Estimated by a model fitted to DFT

ML-predicted r2SCAN+rVV10 gives Pnma BaI2(100) on F-43m ZnS(100) a work of separation of 0.91 J m⁻².
ML-predicted r2SCAN+rVV10 gives Fm-3m VH2(111) on P63/mmc Ru(10-11) a work of separation of 4.28 J m⁻².
ML-predicted r2SCAN+rVV10 gives a TiSi(001)/Ge2Sb2Te5(0001) junction (remark: this method failed a lab check: work of separation) a work of separation of 0.88 J m⁻².
ML-predicted r2SCAN+rVV10 predicts that a TiRu(111)/Ni3Sn4(001) junction has a work of separation of 3.53 J m⁻².
ML-predicted r2SCAN+rVV10 predicts that a NbB2(10-11)/ZrH2(101) junction has a work of separation of 2.79 J m⁻².
ML-predicted r2SCAN+rVV10 gives a PtSb(10-10)/NiMnSb(111) junction a work of separation of 2.3 J m⁻².
ML-predicted r2SCAN+rVV10 predicts that a V2C(010)/KNdTe2(10-14) junction (remark: this method failed a lab check: work of separation) has a work of separation of 1.82 J m⁻².
ML-predicted r2SCAN+rVV10 gives the Ga-terminated Ti2GaC(0001) (211 MAX type)/Pb(001) interface (remark: this method has passed no lab check, and failed one on pairs that react) a work of separation of 1.24 J m⁻².
ML-predicted r2SCAN+rVV10 gives a Pt3Ge(112)/BaSe(100) junction (remark: this method failed a lab check: work of separation) a work of separation of 1.29 J m⁻².
ML-predicted r2SCAN+rVV10 gives a LaCu2(10-11)/YB4(110) junction a work of separation of 3.22 J m⁻².
ML-predicted r2SCAN+rVV10 gives the ZrSi(111) (FeB type)/Cu(111) interface (remark: this method has passed no lab check, and failed one on pairs that react) a work of separation of 2.83 J m⁻².
ML-predicted r2SCAN+rVV10 predicts that a FeB(001)/tetragonal GeO2(100) junction (remark: this method failed a lab check: work of separation) has a work of separation of 1.43 J m⁻².
ML-predicted r2SCAN+rVV10 gives a Nb3B4(001)/TaAs(103) junction a work of separation of 3.77 J m⁻².
ML-predicted r2SCAN+rVV10 predicts that a Mg(0001)/SiO2(001) (P41212) junction (remark: this method failed a lab check: work of separation) has a work of separation of 1.97 J m⁻².
ML-predicted r2SCAN+rVV10 gives an InPO4(011)/SnO(001) junction a work of separation of 0.73 J m⁻².
ML-predicted r2SCAN+rVV10 gives a HgPo(110)/Tl(10-11) junction a work of separation of 0.98 J m⁻².